# Surrogate-model predictions for materials that may not exist

La2RhZn6 intermetallic (R-3m), (11-20) facet | ML-r2SCAN | surface energy γ: 1.04 J m⁻²
RhZr3F15 (R-3c) | ML-r2SCAN | static ε_r: 8.8
Ir(001) on N-ended Ta2N(11−21) (ε-Fe2N structure) | ML-r2SCAN+rVV10 (remark: this method failed a lab check) | work of separation W_sep: 3.97 J m⁻²
monolayer PtS2 on Os(10-10) | ML-r2SCAN+rVV10 | unrelaxed work of separation W_sep: 2.99 J m⁻²
LaPb3 on Ge(001) | ML-r2SCAN with HSE06 band edges (remark: this method failed a lab check) | electron injection barrier: 0.27 eV
YOCl (P4/nmm), one chlorine and one oxygen atom with their lattice sites swapped, charge: 0 | ML-r2SCAN+rVV10 | site-exchange energy for two neighboring atoms: 4.53 eV
FrKRb6Hf4O12 (P21/m) | ML-r2SCAN | electronic dielectric permittivity ε_el (r2SCAN meta-GGA): 2.99
copper mercury aluminum selenide (CuHgAlSe3) (C2221) | ML-r2SCAN+rVV10 | shear modulus G: 22.3 GPa
actinium nitride (Ac2N) (I41/amd) | ML-r2SCAN | resistivity ρ at 300 K: 61 uOhm cm
Si5Se4S6 (P21/m), substitutional F impurity at the S site | ML-HSE06 (remark: further charges may be stable) | acceptor level (0/-) above E_v: 2.13 eV
RbK2Na9Bi4 (P2/m) | ML-HSE06 | estimated VBM–CBM gap: 0.28 eV
aluminum gallium selenide (Al5Ga5Se16) (P2/c) | ML-r2SCAN | shear modulus G: 16.8 GPa
lithium thallium chloride (LiTl2Cl4) (Imma) | ML-HSE06 | estimated VBM–CBM gap: 0.93 eV
Sr3Zn2Ga4 intermetallic (I41/a) | ML-r2SCAN | ΔE_f: -0.47 eV per atom
La2Si3Sn9N18 (P1) | ML-r2SCAN | clamped-ion dielectric permittivity ε(∞): 6.13
YAgTe2 (P-421m), Eu on Y's site | ML-DD-RSH-CAM (remark: further charges may be stable) | acceptor level (0/-) above E_v: 0.42 eV